Estimated by a model fitted to DFT

rock-salt TiN, Y_Ti bound to a nearest-neighbour Ti vacancy
functional: ML-estimated r2SCAN
migration barrier: 4.08 eV

3C-SiC, As on Si's site next to Cl on Si's site
functional: estimated HSE06
reaction energy gain for As_Si(+1) + Cl_Si(0) → As_Si–Cl_Si(+1): 0.35 eV

baddeleyite-type HfO2, calcium in place of one hafnium atom paired with sodium at a hafnium site
functional: ML-predicted HSE06
pair binding energy (Ca_Hf(-2) + Na_Hf(-3) → Ca_Hf–Na_Hf(-5)): -1.16 eV

2H-WSe2, Ca on W's site next to interstitial Cu
functional: estimated HSE06
binding energy with pair and constituents neutral: 1.75 eV

2H-MoS2, vacant Mo site beside Nb at a Mo site
functional: ML-HSE06
remark: shallow levels aren't counted
ε(-2/-3) referenced to the valence band edge: 1.21 eV

cubic BAs (F-43m), nearest-neighbour pair of interstitial H and Ga substituting for B
functional: ML-predicted HSE06
remark: shallow levels aren't counted
ε(0/-1) − E_V: 0.92 eV

beta-Si3N4 (P63/m), extra, interstitial Na atom beside a Fe atom occupying a Si site
functional: ML-estimated HSE06
remark: shallow levels aren't counted
0/-1 level relative to the VBM: 3.01 eV

zinc-blende GaAs (F-43m), Ga_As-Y_Ga complex
functional: ML-predicted HSE06
Fermi-level-dependent binding energy at the conduction band's bottom: -0.03 eV